Estimates for ideal, clean interfaces

MnIr (112) deposited on NbAs (103) by ML-r2SCAN+rVV10 → ideal work of separation 2.99 J m-2